ML estimates for materials that may not exist:

[ML-HSE06 + spin-orbit coupling] Ge₀.₄₃₇₅Si₀.₅₆₂₅/Ge₀.₉₆₈₇₅Si₀.₀₃₁₂₅ interface, coherently strained to (001)-oriented GaAs (remark: this method failed a lab check): Ec(second layer) - Ec(first layer) = 0.35 eV
[ML-r2SCAN+rVV10] a-Si₀.₅₄Al₀.₄₆O₁.₀₆N₀.₄₈ (remark: a learned potential made the glass): mass per unit volume = 2.87 g/cm^3
[ML-DFT-r2SCAN] (101̄)-oriented barium sulfite surface (#11), from the bulk band edges: ionisation energy = 5.98 eV
[ML-DFT-r2SCAN] Ti2CoSr2CuZn2 (P-4m2): predicted energy band gap = 0.00 eV
[ML-r2SCAN+U] ZnInO3 (P4mm): hole eff. mass = 2.08 m₀
[ML-DFT-HSE06] CaMgSe₂ (#1): predicted energy band gap = 3.21 eV
[ML-DFT-r2SCAN] amorphous SiO2/HfO2 with an oxide layer of 75% Re and 25% Dy (remark: a learned potential made the glass; this method failed a lab check; the HfO2 is largely crystalline): Vt shift = -0.237 V
[ML-DFT-r2SCAN] La₂Cr₅Pb₄O₂₂ (#1): K0 = 48.4 GPa
[ML-DFT-r2SCAN] a-As₄₁Te₃₃Se₂₆ (at.%) (remark: a learned potential made the glass): static dielectric constant = 18.4
[ML-DFT-HSE06] CsCdCrCl6 (P312): predicted energy band gap = 4.20 eV
[ML-DFT-r2SCAN] (112̄0)-oriented zinc metastannate surface (#161): ionisation energy = 7.07 eV
[ML-r2SCAN+rVV10] a-Si₀.₇₅Zr₀.₁₅B₀.₁O₀.₇₈N₀.₇₈ (remark: a learned potential made the glass): formation energy per atom (E_form) = -1.99 eV/atom